Estimated by a model fitted to DFT

ML-HSE06 gives the (Sr_{Si}–Ge_{Si}) defect complex in elemental silicon an E_bind for Ge_{Si}^× + Sr_{Si}′′ -> (Ge_{Si}-Sr_{Si})′′ (isolated defects minus complex) of 0.01 eV.

estimated HSE06 gives the (Nb_{La}–Hf_{La}) defect complex in hexagonal lanthanum(III) oxide an E_bind for Hf_{La}′ + Nb_{La}′ -> (Hf_{La}-Nb_{La})′′ (isolated defects minus complex) of 0.43 eV.

ML-predicted HSE06 predicts that Si on Be's site next to interstitial H in wurtzite BeO [P63mc] has an E_bind for Si_{Be}^× + H_{i}′ -> (Si_{Be}-H_{i})′ (isolated defects minus complex) of 1.32 eV.

surrogate HSE06 gives the (Cr_{i}–V_{Ga}) defect complex in gallium(III) arsenide (remark: shallow levels aren't counted) a (2-/-) CTL above the VBM of 1.11 eV.

estimated HSE06 gives Cu diffusing interstitially in bixbyite scandium(III) oxide (q=+1) a migration barrier of 0.83 eV.

surrogate HSE06 gives the (Zn_{Ge}–Sn_{Ge}) defect complex in germanium an E_bind for Fermi energy at the conduction band edge (isolated defects minus complex) of -0.08 eV.

surrogate HSE06 gives a vacancy of Hf next to a vacancy of O in HfSiO4 [I41/amd] an E_bind for V_{Hf}′′ + V_{O}^•• -> (V_{Hf}-V_{O})^× (isolated defects minus complex) of 2.99 eV.

estimated HSE06 predicts that the (Sr_{C}–Al_{C}) defect complex in 4H-carborundum (remark: shallow levels aren't counted) has a (0/+) CTL above the VBM of 1.33 eV.

ML-HSE06 predicts that the (Ni_{i}–C_{i}) defect complex in dicopper oxide [Pn-3m, cubic] (remark: shallow levels aren't counted) has a (2-/-) CTL above the VBM of 2 eV.

ML-HSE06 gives the (H_{i}–P_{C}) defect complex in cubic diamond (carbon) (remark: shallow levels aren't counted) a (+/2+) CTL above the VBM of 0.53 eV.

estimated HSE06 predicts that Hf on Cd's site next to Mn on Cd's site in zinc-blende CdTe [F-43m] has an E_bind for neutral defects (isolated defects minus complex) of 0.94 eV.

estimated HSE06 predicts that the (O_{Ti}–Mn_{Ti}) defect complex in rutile titania (remark: shallow levels aren't counted) has a (0/+) CTL above the VBM of 1.19 eV.

ML-HSE06 predicts that the (H_{i}–Ti_{B}) defect complex in h-boron nitride has an E_bind for Ti_{B}^• + H_{i}^• -> (Ti_{B}-H_{i})^•• (isolated defects minus complex) of -0.19 eV.

surrogate HSE06 predicts that the (Ni_{i}–In_{Si}) defect complex in zinc-blende SiGe [F-43m, cubic] (ordered alloy) (remark: shallow levels aren't counted) has an acceptor ionization energy (-/0) of 0.42 eV.

ML-predicted HSE06 predicts that the (In_{Ca}–Ag_{Ca}) defect complex in calcium difluoride [Fm-3m, cubic] has an E_bind for Ag_{Ca}^× + In_{Ca}^• -> (Ag_{Ca}-In_{Ca})^• (isolated defects minus complex) of 0.17 eV.

ML-estimated HSE06 gives the (V_{Si}–Ga_{Si}) defect complex in sinoite (disilicon dinitride oxide) an E_bind for Ga_{Si}′ + V_{Si}′′ -> (Ga_{Si}-V_{Si})′′′ (isolated defects minus complex) of -0.7 eV.

ML-estimated HSE06 gives the (Te_{N}–C_{N}) defect complex in beta-trisilicon tetranitride (remark: shallow levels aren't counted) a (2-/0) CTL below the CBM of 0.66 eV.

ML-HSE06 gives the (C_{Hf}–Ba_{Hf}) defect complex in monoclinic hafnium dioxide an E_bind for neutral defects (isolated defects minus complex) of 2.4 eV.

ML-predicted HSE06 gives the (Sn_{In}–Ge_{Zn}) defect complex in indium gallium zinc oxide [P2/m, monoclinic] (ordered alloy) an E_bind for Ge_{Zn}^•• + Sn_{In}^• -> (Ge_{Zn}-Sn_{In})^••• (isolated defects minus complex) of -0.66 eV.

ML-predicted HSE06 gives the (Ga_{i}–Be_{Ga}) defect complex in gallium(III) nitride an E_bind for Be_{Ga}′ + Ga_{i}^••• -> (Be_{Ga}-Ga_{i})^•• (isolated defects minus complex) of 4.18 eV.

estimated HSE06 gives As on In's site next to Se on P's site in zinc-blende InP [F-43m] an E_bind for As_{In}^• + Se_{P}^• -> (As_{In}-Se_{P})^•• (isolated defects minus complex) of -0.3 eV.

ML-r2SCAN predicts that Br diffusing interstitially in zinc(II) selenide (q=-1) has a migration barrier of 0.97 eV.

ML-estimated r2SCAN predicts that I diffusing interstitially in bixbyite indium sesquioxide (q=+1) has a migration barrier of 1.2 eV.

estimated r2SCAN predicts that vacancy-mediated P diffusion on the O sublattice in zinc(II) oxide (q=+1) has a migration barrier of 1.71 eV.

estimated HSE06 gives Ca on Ce's site next to Sc on Ce's site in ceria (CeO2) [Fm-3m] an E_bind for Ca_{Ce}′′ + Sc_{Ce}′ -> (Ca_{Ce}-Sc_{Ce})′′′ (isolated defects minus complex) of 0.03 eV.

ML-estimated HSE06 predicts that Be on Zr's site next to Y on Zr's site in monoclinic ZrO2 [P21/c] (remark: shallow levels aren't counted) has an acceptor ionization energy (-/0) of 1.02 eV.

ML-HSE06 predicts that the (Nb_{Al}–N_{O}) defect complex in alpha-aluminium oxide has an E_bind for N_{O}′ + Nb_{Al}^• -> (N_{O}-Nb_{Al})^× (isolated defects minus complex) of 1.18 eV.

estimated HSE06 predicts that vacancy-mediated Si diffusion on the As sublattice in ordered zinc-blende InGaAs2 (q=+2) has a migration barrier of 2.14 eV.

ML-estimated HSE06 gives a vacancy of Mg next to a vacancy of Mg in MgO [Fm-3m] (remark: shallow levels aren't counted) a (0/+) CTL above the VBM of 0.08 eV.

ML-predicted r2SCAN predicts that Br migration by the interstitial mechanism in SiO2 [P3221] (α-quartz, charge +1) has a migration barrier of 0.4 eV.

ML-estimated HSE06 gives the (Li_{Y}–B_{Y}) defect complex in cubic yttrium(III) oxide (remark: shallow levels aren't counted) a donor ionization energy (0/+) of 4.6 eV.

ML-estimated HSE06 predicts that the (F_{i}–F_{i}) defect complex in 2H-tungsten disulphide [P63/mmc, hexagonal] has an E_bind for Fermi energy at the conduction band edge (isolated defects minus complex) of -0.23 eV.